Estimates from a network trained on simulations for possibly hypothetical materials (not simulated directly):

crystal	space group	method	mh* [m0]
tetragonal RaGa2Sc2O7	P42/mnm, tetragonal	ML-r2SCAN meta-GGA	4
P13H14N2O6	P2	ML-r2SCAN+rVV10	5
tetragonal CaZnSi2As4	I-4, tetragonal	ML-r2SCAN meta-GGA	0.4
triclinic SbTe6As2Au	P1, triclinic	ML-r2SCAN meta-GGA	0.4
trigonal Ca2NiAlO5	P321, trigonal	ML-HSE06 hybrid DFT	2.4
trigonal AlMgTaO6	P-31c, trigonal	ML-r2SCAN meta-GGA	2.7
orthorhombic SbO2F	Ima2, orthorhombic	ML-r2SCAN meta-GGA	4
cubic BaLaInSiO6	F-43m, cubic	ML-r2SCAN meta-GGA	1.8
monoclinic Fr2Y6N2Te7	C2/m, monoclinic	ML-r2SCAN+rVV10	0.6
monoclinic RbScTeSe	P21, monoclinic	ML-r2SCAN+rVV10	0.6
monoclinic C10H18N8O2	C2/c, monoclinic	ML-r2SCAN+rVV10	8
orthorhombic ordered K1.5Na1.5NO4	Pbcn, orthorhombic	ML-r2SCAN meta-GGA	16